Surrogate-model predictions

Vacancy-mediated Ba_C (V_C partner) with charge 0 in C (diamond-cubic) was studied in ML-predicted r2SCAN, where its kinetic barrier to long-range diffusion equals 9.53 eV.
Within ML-predicted DFT-HSE06, vanadium migration by the interstitial mechanism in GaP [F-43m] (zinc-blende, charge +2) is found to have a migration barrier of 1.49 eV.
Within ML-estimated r2SCAN, migration of interstitial Mn in Ge [Fd-3m] (diamond-cubic, charge +3) is found to have a migration enthalpy of 0.69 eV.
Cr interstitial carrying total charge 0 in ZrO2 (monoclinic) was studied in estimated r2SCAN, where its migration energy equals 2.44 eV.
Interstitial gallium diffusion in WSe2 [P63/mmc] (bulk 2H, charge 0) was studied in surrogate HSE06, where its rate-limiting migration barrier equals 1.33 eV.
Within ML-predicted r2SCAN, S_i(0) in fluorite CaF2 is found to have a migration energy of 0.67 eV.
Bi in interstitial configuration carrying total charge +3 in Ga2O3 (β-phase) was studied in surrogate r2SCAN, where its diffusion barrier equals 1.33 eV.
Within ML-r2SCAN, Co on interstitial sites in charge state 0 in GeO2 [P42/mnm] (rutile) is found to have a migration barrier of 0.29 eV.
The +1 state of the Co interstitial in BN (hexagonal) was studied in ML-r2SCAN, where its energy barrier for diffusion (excluding formation) equals 0.26 eV.
As migration by the vacancy mechanism in Al2O3 [R-3c] (corundum, on O's site, paired with a vacancy of O, charge +1) was studied in ML-r2SCAN, where its migration energy equals 2.98 eV.
Within surrogate r2SCAN, the +1 state of Si-site Fe with an adjacent Si vacancy in SiC [F-43m] (3C) is found to have a migration barrier of 5.37 eV.
Within ML-HSE06, C substituting N and migrating via a N vacancy [+2] in Si2N2O (orthorhombic) is found to have a migration barrier of 4.02 eV.
The -1 state of Br_i in zinc-blende ZnS was studied in ML-r2SCAN, where its migration energy equals 0.66 eV.
Within ML-predicted r2SCAN, Au_Si–V_Si pair in C54 TiSi2 is found to have a long-range migration barrier of 1.25 eV.
Within ML-predicted HSE06, I_O + V_O complex, q = +1 in HfO2 [P21/c] (monoclinic) is found to have a kinetic barrier to long-range diffusion of 3.52 eV.
Interstitial Mo in the +2 charge state in TiO2 [P42/mnm] (rutile) was studied in ML-estimated r2SCAN, where its long-range migration barrier equals 1.41 eV.